Surrogate-model predictions

wurtzite aluminium nitride, P_Al–Fe_Al pair by surrogate HSE -> pair binding energy for Fe_Al⁻¹ + P_Al⁰ → (Fe_Al–P_Al)⁻¹ (energy cost of separating the pair) 0.6 eV
cassiterite (tin(IV) oxide), Zn_Sn–B_Sn pair by surrogate HSE -> pair binding energy for B_Sn⁰ + Zn_Sn⁰ → (B_Sn–Zn_Sn)⁰ (energy cost of separating the pair) 1.36 eV
α-quartz SiO2 (space group P3221), As on O's site next to C on Si's site by ML-HSE -> pair binding energy for E_F at midgap (energy cost of separating the pair) 2.24 eV
bixbyite In2O3 (space group Ia-3), Be on In's site next to Li on In's site by ML-estimated HSE -> pair binding energy for Be_In⁰ + Li_In⁰ → (Be_In–Li_In)⁰ (energy cost of separating the pair) 1.35 eV
ordered Hf0.5Zr0.5O2 (space group Pc), Sc_Hf–Hf_O pair, atomically ordered alloy by ML-estimated HSE -> pair binding energy for Hf_O⁺² + Sc_Hf⁻¹ → (Hf_O–Sc_Hf)⁺¹ (energy cost of separating the pair) 1.07 eV
bromellite (beryllium monoxide), K_i–H_i pair by ML-estimated HSE -> pair binding energy for E_F at the VBM (energy cost of separating the pair) -0.58 eV
tetragonal tin(II) oxide, Na_Sn–C_O pair by surrogate HSE -> pair binding energy for E_F at the CBM (energy cost of separating the pair) -0.08 eV
hafnon (hafnium(IV) silicate), Zn_Si–La_Si pair by estimated HSE -> pair binding energy for neutral pair from neutral constituents (energy cost of separating the pair) 0.93 eV
rhombohedral lanthanum aluminum oxide, K_i–Fe_Al pair by ML-predicted HSE -> pair binding energy for neutral pair from neutral constituents (energy cost of separating the pair) 2.21 eV
alpha-aluminium oxide (space group R-3c), H_i–Nb_Al pair by ML-HSE -> pair binding energy for neutral pair from neutral constituents (energy cost of separating the pair) 2.51 eV
hexagonal lanthanum(III) oxide (space group P-3m1), V_La–P_La pair by ML-HSE -> pair binding energy for P_La⁺² + V_La⁰ → (P_La–V_La)⁺² (energy cost of separating the pair) 0.69 eV
monoclinic zirconium oxide (space group P21/c), Cr_i–P_O pair by estimated HSE -> pair binding energy for neutral pair from neutral constituents (energy cost of separating the pair) 2.47 eV
cubic yttrium(III) oxide (space group Ia-3), Si_Y–As_O pair by ML-HSE -> pair binding energy for neutral pair from neutral constituents (energy cost of separating the pair) 4.07 eV
InGaZnO4 (space group P2/m), interstitial H next to interstitial N, an ordered alloy by estimated HSE -> pair binding energy for H_i⁺¹ + N_i⁻¹ → (H_i–N_i)⁰ (energy cost of separating the pair) 1.48 eV
zinc-blende ZnS (space group F-43m), Li_i–H_i pair by surrogate HSE -> pair binding energy for E_F at the CBM (energy cost of separating the pair) 0.77 eV
diamond-cubic germanium, Si_Ge–In_Ge pair by ML-estimated HSE -> pair binding energy for In_Ge⁻¹ + Si_Ge⁰ → (In_Ge–Si_Ge)⁻¹ (energy cost of separating the pair) 0 eV
ceria (cerium(IV) oxide), Cl_i–V_Ce pair by ML-HSE -> pair binding energy for V_Ce⁻⁴ + Cl_i⁺¹ → (V_Ce–Cl_i)⁻³ (energy cost of separating the pair) 2.55 eV
hexagonal boron nitride, Mn_i–H_i pair by ML-predicted HSE -> pair binding energy for neutral pair from neutral constituents (energy cost of separating the pair) 3.98 eV
m-hafnium dioxide, F_i–Cu_i pair by surrogate HSE -> pair binding energy for E_F at midgap (energy cost of separating the pair) 0.64 eV
α-quartz germanium oxide (space group P3121), Zr_Ge–K_Ge pair by estimated HSE -> pair binding energy for K_Ge⁰ + Zr_Ge⁰ → (K_Ge–Zr_Ge)⁰ (energy cost of separating the pair) 0.88 eV
disilicon dinitride oxide (Si2N2O) (space group Cmc21), Li_Si–B_Si pair by estimated HSE -> pair binding energy for E_F at midgap (energy cost of separating the pair) -0.88 eV
bixbyite scandium(III) oxide, Mn_i–V_O pair by ML-estimated HSE -> pair binding energy for E_F at midgap (energy cost of separating the pair) 0.18 eV
rock-salt magnesium monoxide, H_i–P_Mg pair by ML-predicted HSE -> pair binding energy for E_F at the CBM (energy cost of separating the pair) 2.02 eV
cubic diamond (carbon), Cu_i–Au_C pair by estimated HSE -> pair binding energy for E_F at midgap (energy cost of separating the pair) 3.36 eV
wurtzite GaN (space group P63mc), Mg on Ga's site next to interstitial Cu by ML-HSE -> pair binding energy for neutral pair from neutral constituents (energy cost of separating the pair) 3.95 eV
diamond cubic elemental silicon, Fe_i–Cu_i pair by ML-HSE -> pair binding energy for Cu_i⁰ + Fe_i⁰ → (Cu_i–Fe_i)⁰ (energy cost of separating the pair) 0.42 eV
wurtzite ZnO (space group P63mc), C on O's site next to a vacancy of Zn by estimated HSE -> pair binding energy for C_O⁺² + V_Zn⁺¹ → (C_O–V_Zn)⁺³ (energy cost of separating the pair) 5.97 eV
beta-gallia (space group C2/m), Sn_Ga–N_O pair by surrogate HSE -> pair binding energy for N_O⁺⁴ + Sn_Ga⁺¹ → (N_O–Sn_Ga)⁺⁵ (energy cost of separating the pair) -2.04 eV
3C-carborundum (space group F-43m), Si_i–Au_Si pair by ML-HSE -> pair binding energy for E_F at the CBM (energy cost of separating the pair) 3.47 eV
zinc-blende gallium monoarsenide, Si_Ga–Al_Ga pair by surrogate HSE -> pair binding energy for neutral pair from neutral constituents (energy cost of separating the pair) -0.02 eV
cuprite dicopper oxide, Mn_i–V_Cu pair by ML-HSE -> pair binding energy for V_Cu⁻¹ + Mn_i⁺¹ → (V_Cu–Mn_i)⁰ (energy cost of separating the pair) 2.22 eV
tetragonal strontium titanium oxide (space group I4/mcm), Sb_Sr–As_O pair by ML-predicted HSE -> pair binding energy for As_O⁻¹ + Sb_Sr⁺¹ → (As_O–Sb_Sr)⁰ (energy cost of separating the pair) 0.75 eV